Surrogate-model predictions

## HfRu(110) [Pm3̄m] on a Mg₂SiO₄(010) [Pnma] substrate
estimated r2SCAN+rVV10 results
remark: this method failed a lab check: work of separation
W_sep: 1.97 J m⁻²

## P-3m1 Ta2C(01-11) on R-3m RbHoSe2(11-20)
estimated r2SCAN+rVV10 results
remark: this method failed a lab check: work of separation
W_sep: 1.39 J m⁻²

## NaMgF₃(101) [Pnma] on a La₂Sn₂O₇(100) [Fd3̄m] substrate
estimated r2SCAN+rVV10 results
W_sep: 0.94 J m⁻²

## Os(0001) coating on β-NaFeO2-type LiGaO₂(010)
estimated r2SCAN+rVV10 results
remark: this method failed a lab check: a work of adhesion's change between two substrates
W_sep: 1.61 J m⁻²

## Y₅Si₃(0001) [P6₃/mcm] on a SrMg₂Sb₂(0001) [P3̄m1] substrate
estimated r2SCAN+rVV10 results
remark: this method failed a lab check: work of separation
W_sep: 2.13 J m⁻²

## HoTe(100) [Fm3̄m] on a WB(001) [I4₁/amd] substrate
estimated r2SCAN+rVV10 results
W_sep: 2.08 J m⁻²

## P4/nmm AgLaOS(102) on Pnma Sb2Se3(100)
estimated r2SCAN+rVV10 results
W_sep: 0.62 J m⁻²

## HfS₂(0001) [P3̄m1] on a BaSnF₆(112̄0) [R3̄] substrate
estimated r2SCAN+rVV10 results
W_sep: 0.23 J m⁻²

## Be(0001) coating on fluorite-type NiSi₂(111)
estimated r2SCAN+rVV10 results
remark: this method has passed no lab check, and failed one on pairs that react
W_sep: 2.1 J m⁻²

## BaAg₅(0001) [P6/mmm] on a Hf₃Si₂(100) [P4/mbm] substrate
estimated r2SCAN+rVV10 results
W_sep: 2.61 J m⁻²

## Im-3m Li(110) on P-3m1 Co2AlSi2(0001)
estimated r2SCAN+rVV10 results
W_sep: 2.56 J m⁻²

## ZrC(100) [Fm3̄m] on a V₃Sb(110) [Pm3̄n] substrate
estimated r2SCAN+rVV10 results
W_sep: 3.79 J m⁻²

## SrPd₂(110) [Fd3̄m] on a W₅Si₃(110) [I4/mcm] substrate
estimated r2SCAN+rVV10 results
W_sep: 3.06 J m⁻²

## LiPd(101̄0) [P6̄m2] on a RbSmSe₂(101̄1) [R3̄m] substrate
estimated r2SCAN+rVV10 results
remark: this method failed a lab check: work of separation
W_sep: 1.04 J m⁻²

## W(110) [Im3̄m] on a Mo₅Si₃(101) [I4/mcm] substrate
estimated r2SCAN+rVV10 results
W_sep: 4.87 J m⁻²

## P42/mnm MoO2(001) on P63/mmc Os(0001)
estimated r2SCAN+rVV10 results
W_sep: 2.26 J m⁻²

## Zr(0001) coating on trigonal boria-type B₂O₃(011̄1)
estimated r2SCAN+rVV10 results
remark: this method failed a lab check: a work of adhesion's change between two substrates
W_sep: 1.21 J m⁻²

## TiH₂(101) [I4/mmm] on an AlSb(100) [F4̄3m] substrate
estimated r2SCAN+rVV10 results
remark: this method failed a lab check: work of separation
W_sep: 1.09 J m⁻²

## AlInAs₂(100) [P4̄m2] [zincblende (110)] on a Ba₂BiSbO₆(112̄0) [R3̄] substrate
estimated r2SCAN+rVV10 results
W_sep: 1.63 J m⁻²

## CrB₄(100) [Pnnm] on a Ca₃WO₆(101̄) [P2₁/c] substrate
estimated r2SCAN+rVV10 results
remark: this method failed a lab check: work of separation
W_sep: 2.25 J m⁻²

## Nb₃Sn(110) [Pm3̄n] on a LiAlSi(110) [F4̄3m] substrate
estimated r2SCAN+rVV10 results
remark: this method failed a lab check: work of separation
W_sep: 3.31 J m⁻²

## YNi₂(111) [Fd3̄m] on a GeF₂(101) [P2₁2₁2₁] substrate
estimated r2SCAN+rVV10 results
remark: this method failed a lab check: work of separation
W_sep: 3.3 J m⁻²

## Tl(0001) on LaOBr(001) (matlockite structure)
estimated r2SCAN+rVV10 results
remark: this method failed a lab check: a work of adhesion's change between two substrates
W_sep: 0.33 J m⁻²

## Cu(100) [Fm3̄m] on a Rh(100) [Fm3̄m] substrate
estimated r2SCAN+rVV10 results
W_sep: 3.98 J m⁻²